Estimates for ideal, clean interfaces

ML-predicted r2SCAN+rVV10 predicts that MnGa (001) (P4/mmm)/BaAgP (10-10) (P6_3/mmc) (remark: this method failed a lab check: work of separation) has a work of separation per unit area of 1.66 J/m^2.

ML-predicted r2SCAN+rVV10 gives dirhodium phosphide (100) (Fm-3m)/palladium monotelluride (10-10) (P6_3/mmc) a work of separation per unit area of 2.64 J/m^2.

ML-predicted r2SCAN+rVV10 gives zirconium monotelluride (11-20) (P-6m2)/dizirconium silicide (001) (I4/mcm) a work of separation per unit area of 2.24 J/m^2.

ML-predicted r2SCAN+rVV10 predicts that niobium nitride (100) (Fm-3m)/terbium phosphate (110) (I4_1/amd) (remark: this method failed a lab check: work of separation) has a work of separation per unit area of 1.17 J/m^2.

ML-predicted r2SCAN+rVV10 predicts that nickel monosilicide (001) (Pnma)/LiAlGe (110) (F-43m) (remark: this method failed a lab check: work of separation) has a work of separation per unit area of 1.93 J/m^2.

ML-predicted r2SCAN+rVV10 predicts that niobium nitride (10-10) (P-6m2)/LaRu2 (111) (Fd-3m) has a work of separation per unit area of 2.58 J/m^2.

ML-predicted r2SCAN+rVV10 gives niobium carbide (100) (Fm-3m)/KLaO2 (0001) (R-3m) (remark: this method failed a lab check: work of separation) a work of separation per unit area of 0.33 J/m^2.

ML-predicted r2SCAN+rVV10 gives palladium sulfide (001) (P4_2/m)/iron(II) fluoride (110) (P4_2/mnm) a work of separation per unit area of 0.61 J/m^2.

ML-predicted r2SCAN+rVV10 predicts that palladium (110) (Fm-3m)/indium monosulfide (100) (Pnnm) (remark: this method failed a lab check: work of separation) has a work of separation per unit area of 1.87 J/m^2.

ML-predicted r2SCAN+rVV10 gives the Y-terminated yttrium diboride (11−21) (aluminium diboride structure)–lead (001) interface (remark: this method has passed no lab check, and failed one on pairs that react) an interface separation energy of 1.45 J/m^2.

ML-predicted r2SCAN+rVV10 gives YAg (110) (Pm-3m)/LaGa2 (0001) (P6/mmm) a work of separation per unit area of 2.56 J/m^2.

ML-predicted r2SCAN+rVV10 gives thallium hexachloroplatinate (111) (Fm-3m)/cadmium fluoride (111) (Fm-3m) a work of separation per unit area of 0.36 J/m^2.

ML-predicted r2SCAN+rVV10 gives mercury polonide (110) (Fm-3m)/Nb5Te4 (100) (I4/m) a work of separation per unit area of 0.82 J/m^2.

ML-predicted r2SCAN+rVV10 predicts that P-3m1 BaMg2Sb2(0001) on F-43m LiZnN(110) has a work of separation per unit area of 1.14 J/m^2.

ML-predicted r2SCAN+rVV10 predicts that sodium (100) (Im-3m)/SrZn2As2 (10-11) (P-3m1) (remark: this method failed a lab check: work of separation) has a work of separation per unit area of 0.53 J/m^2.

ML-predicted r2SCAN+rVV10 predicts that FeAl3Si2 (110) (Pbcn)/SrPd2 (111) (Fd-3m) has a work of separation per unit area of 2.17 J/m^2.

ML-predicted r2SCAN+rVV10 gives P63/mmc PtSb(10-11) on I4/m Ti4O5(100) a work of separation per unit area of 2.91 J/m^2.

ML-predicted r2SCAN+rVV10 predicts that hafnium trisulfide (001) (P2_1/m)/boron (11-20) (R-3m) has a work of separation per unit area of 1.93 J/m^2.

ML-predicted r2SCAN+rVV10 predicts that Gd2BiO2 (101) (I4/mmm)/barium triselenide (001) (P-42_1m) (remark: this method failed a lab check: work of separation) has a work of separation per unit area of 1.22 J/m^2.

ML-predicted r2SCAN+rVV10 predicts that the cobalt disilicide (110) (fluorite structure)–titanium (0001) interface (remark: this method has passed no lab check, and failed one on pairs that react) has an interface separation energy of 4.61 J/m^2.

ML-predicted r2SCAN+rVV10 predicts that the tantalum nitride (10−10) (tungsten carbide structure)–thallium (0001) interface (remark: this method has passed no lab check, and failed one on pairs that react) has an interface separation energy of 1.03 J/m^2.

ML-predicted r2SCAN+rVV10 gives Pm-3m SmRh(110) on Pm-3m VIr3(100) a work of separation per unit area of 4.32 J/m^2.

ML-predicted r2SCAN+rVV10 gives P63/mmc CuS(0001) on C2/m NbSb2(20-1) a work of separation per unit area of 1.24 J/m^2.

ML-predicted r2SCAN+rVV10 predicts that sodium lutetium sulfide (10-14) (R-3m)/barium molybdate (112) (I4_1/a) has a work of separation per unit area of 0.83 J/m^2.